Machine-learning estimates, not calculations

Hf(0001) on Hf-ended SrHfO3(101) (orthorhombic perovskite structure) by ML-estimated r2SCAN+rVV10 (remark: this method failed a lab check: a work of adhesion's change between two substrates) → work of separation (WoS) 1.98 J m-2
CuAl (001) [C2/m]/FeAl₃Si₂ (001) [Pbcn] interface by ML-estimated r2SCAN+rVV10 → work of interfacial separation 3.04 J m-2
LaPt₂ (110) [Fd3̄m]/AuZn (110) [Pm3̄m] interface by ML-estimated r2SCAN+rVV10 → work of interfacial separation 2.59 J m-2
P4/nmm TaMoN(001) on P63/mmc Zr(0001) by ML-estimated r2SCAN+rVV10 → work of interfacial separation 3.3 J m-2
CaCd₂P₂ (0001) [P3̄m1]/ZrSe₃ (001) [P2₁/m] interface by ML-estimated r2SCAN+rVV10 → work of interfacial separation 0.53 J m-2
Ag (111) [Fm3̄m]/NiSi (011) [Pnma] interface by ML-estimated r2SCAN+rVV10 → work of interfacial separation 2.19 J m-2
Ir₃Ge₇ (110) [Im3̄m]/Ta₆S (001) [C2/c] interface by ML-estimated r2SCAN+rVV10 → work of interfacial separation 4.82 J m-2
NbIr₃ (110) [Pm3̄m]/NbN (100) [Fm3̄m] interface by ML-estimated r2SCAN+rVV10 → work of interfacial separation 3.59 J m-2